Approximate values from a learned model for real and hypothetical materials:

Formula; Symmetry; Case; Method; Remark; Result
Bi8NiMg9Sb5; Cmcm; -; ML-r2SCAN+rVV10; -; formation energy -0.19 eV atom⁻¹
CrNaRb2H6; Fm-3m; -; ML-r²SCAN; -; hole eff. mass 33 m_e
film of full-Heusler Co2FeAl (110) on tetragonal AgAlS2 (101); -; -; ML-r2SCAN+rVV10 with HSE06 band edges; this method failed a lab check; electron injection barrier 1.42 eV
MnZnSi; I4/mmm; -; ML-HSE06; -; predicted E_g 0.00 eV
NaRb8; I4/mmm; -; ML-r2SCAN+rVV10; -; shear elastic modulus 3.60 GPa
AgHo5Te4S4; P-42m; -; ML-r2SCAN and r2SCAN+rVV10; -; total (electronic + ionic) dielectric constant 16.2
TaLaAsO; R32; neutral Ta-site vacancy, Ta-rich; ML-r²SCAN; -; formation energy E_f 1.20 eV
melt-quenched amorphous Hf0.39Al0.32La0.29O1.01N0.45; -; -; ML-r2SCAN+rVV10; a learned potential made the glass; Young's modulus (Y) 119 GPa
SiGe (110) covered by YIr2; -; -; ML-r2SCAN with HSE06 band edges; this method failed a lab check; electron injection barrier 0.65 eV
CS2; I-42d; (110) slab; ML-r2SCAN+rVV10; -; surface energy σ 0.30 J/m2
monolayer BiOBr on Pt(110); -; -; ML-r2SCAN+rVV10 with HSE06 band edges; this method failed a lab check; electron injection barrier -0.24 eV
Cu3Ir; Fm-3m; (111) surface; ML-r²SCAN; -; surface energy σ 1.88 J/m2
rhombohedral Bi2Se3 (0001)/trigonal Ge2Sb2Te5 (0001) stack; -; -; ML-r2SCAN+rVV10 with HSE06 band edges; -; valence-band offset (Bi2Se3 minus Ge2Sb2Te5) -0.98 eV
CsTl3Se2O6; P-1; -; ML-r²SCAN; -; formation energy -1.06 eV atom⁻¹
Al0.4375Ga0.5625Sb/Al0.75Ga0.25Sb on MgSe0.375Te0.625(001); -; -; ML-HSE06 + SOC; this method failed a lab check; valence-band offset (Al0.4375Ga0.5625Sb minus Al0.75Ga0.25Sb) 0.16 eV
Bi2PtSrBa3; Immm; (001) slab; ML-r2SCAN+rVV10; -; ionization energy 2.49 eV